Estimates, from a fitted model

Columns: ML-estimated Debye temperature [K]; ML-estimated highest phonon frequency [cm⁻¹]; ML-estimated formation enthalpy [eV/at.]; ML-estimated bulk modulus [GPa]; ML-estimated melting temperature [K]
CsBr$_{0.8}$Cl$_{0.2}$ 149 97.9 -2.14 16.2 890
LaPd$_{2}$Sn$_{2}$ 220 186 -0.86 94 1600
SnRuPt 242 217 -0.23 192 1500
TmMgCo4 321 316 -0.21 121 1500
Nb$_{1.5}$Ru$_{0.5}$ (P4/mmm) 384 275 -0.22 216 2200
Al$_{2}$Fe$_{0.09}$O$_{4}$Zn$_{0.91}$ 741 771 -3.05 211 2100
ZnCo2 389 276 -0.05 150 1400
YAl20Mo2 469 392 -0.22 102 1300
Al$_{1.01}$Co$_{0.495}$Cu$_{0.0148}$Ni$_{0.4802}$ 536 371 -0.59 166 1700
CaCu$_{2}$Sn$_{2}$ 243 207 -0.33 66 1100
BaMn$_{2}$N$_{2}$ 375 546 -0.67 83 1700
Zr$_{2}$Te 270 217 -0.81 98 2100
Ti4Ga20.68Ge0.32 326 279 -0.28 87 860
ZrB$_{3}$ 919 932 -0.79 226 3100
Pt$_{0.9}$Ag$_{0.1}$ 248 191 0.00 262 1800
BaPtGe$_{2}$ 242 221 -0.77 80 1500
Ag0.91Sb0.09 196 150 -0.01 91 1000
SrLa$_{2}$As$_{2}$ (I4/mmm) 232 180 -1.38 56 2000
Rh$_{1.08}$Ge$_{0.96}$Si$_{0.04}$ 342 315 -0.57 167 1500
Fe$_{6}$Hf$_{6}$Sb 315 283 -0.40 153 1900
TlCoF$_{3}$ 306 400 -2.13 77 1100
BaIn$_{9}$Co$_{2}$ (P6/mmm) 210 207 -0.19 58 940
K$_{2}$Cr$_{3}$AgAs$_{7}$ 219 307 -0.33 43.5 1200
H2Ge3 264 1514 0.10 24.7 510
Sn$_{0.99}$Sb$_{0.01}$Au 159 153 -0.16 76 690
Ba$_{0.29}$Sr$_{0.71}$Pb$_{3}$ (P6$_{3}$/mmc) 131 131 -0.43 35.6 970
Sr$_{4}$MgTl$_{3}$ 152 152 -0.39 26.3 1000
SrAg2SnSe4 164 236 -0.78 36.7 1100
Sr$_{2}$Mn$_{2}$Sb$_{2}$OF$_{2}$ 237 385 -2.13 56 1300
GdNiP$_{4}$ 432 449 -0.80 114 1500
NaBaF$_{3}$ 352 339 -3.71 55 1300
VGe$_{3}$ 436 288 -0.12 118 1200